# Neural-network predictions for known or invented materials (not simulated directly)

PtLiNS (space group P21)
functional: ML-DFT-r2SCAN
formation energy: -0.51 eV/atom

In2Mg9Ba (space group I41/amd)
functional: ML-DFT-r2SCAN
formation energy: -0.15 eV/atom